A fitted model's guesses for known or invented materials (not simulated directly):

When the RhLiSe$_{2}$ (11-22) surface in P-3m1, trigonal (from the bulk band edges) is calculated with ML-r²SCAN+rVV10, the ionization potential (IP) is 4.93 eV.
When PrDyO3 in Pnma is calculated with ML-HSE, the ε(0) is 31.5.
We ran ML-r²SCAN on CdZn2Te3 in Cc and found that its modulus of elasticity in shear is 20.7 GPa.
When Al$_{7}$Ag$_{2}$Ba$_{3}$ in R-3m, rhombohedral is calculated with ML-r²SCAN, the formation energy per atom is -0.24 eV per atom.
When CrVLi$_{6}$F$_{12}$ in C2/c, monoclinic (T = 300 K) is calculated with ML-r²SCAN+U, the κ$_{L}$ (isotopically pure) is 2.64 W/(m K).
We ran ML-r²SCAN with HSE06 band edges on Sb vacancy in CuSbS2 in Cc (in the growth that favours it most) (remark: further charges may be stable) and found that its defect formation energy with E$_{F}$ halfway between the VBM and CBM is 1.21 eV.
We ran ML-r²SCAN+rVV10 with HSE06 band edges on Ruddlesden-Popper Ca$_{3}$Ti$_{2}$O$_{7}$(110) on top of cubic LaAlO$_{3}$(110) and found that its VBO (Ca$_{3}$Ti$_{2}$O$_{7}$ − LaAlO$_{3}$) is -0.22 eV.
When Sc3TiMn4 in P212121 is calculated with ML-r²SCAN, quasi-harmonic to first order, the direction-averaged linear expansion coefficient α$_{L}$(300 K) computed with the r2SCAN functional is 12.8 10⁻⁶/K.
We ran ML-HSE on HgCr(SCN)4 in I-4 and found that its predicted band gap is 2.17 eV.
When a crystalline Ru$_{3}$WN$_{4}$ electrode on a-ZrO$_{2}$, interfacial oxygen 4.5 nm⁻² is calculated with ML-r²SCAN (remark: a learned potential made the glass; this method failed a lab check), the effective work function (EWF) is 4.99 eV.
We ran ML-HSE06 on a learned potential's paths on Sr migration by the interstitial mechanism in SrSnO3 in Pm-3m (charge: 2, path: the easiest) and found that its migration barrier is 0.99 eV.
When a neutral vacant tellurium site in SnBaTl$_{8}$Te$_{6}$ in I4/m, tetragonal (Te-rich limit) is calculated with ML-r²SCAN+rVV10, the formation energy E$_{f}$ is 2.13 eV.
When TiPt7Si2 in I4/mmm is calculated with ML-r²SCAN, the plasma energy is 4.00 eV.
When (Eu,Nb)O$_{x}$-inserted amorphous SiO$_{2}$/HfO$_{2}$ (inserted cations: 75% Eu, 25% Nb) is calculated with ML-r²SCAN (remark: a learned potential made the glass; this method failed a lab check; the HfO2 is largely crystalline), the threshold voltage shift is -0.315 V.
When cubic Li$_{2}$AgSb(110) on top of InSe(0001) [P6$_{3}$/mmc] is calculated with ML-r²SCAN+rVV10 with HSE06 band edges, the VBO (Li$_{2}$AgSb − InSe) is 1.86 eV.
When PdBi4 in P4/nbm is calculated with ML-r²SCAN, quasi-harmonic to first order, the direction-averaged linear expansion coefficient α$_{L}$(300 K) computed with the r2SCAN functional is 16.4 10⁻⁶/K.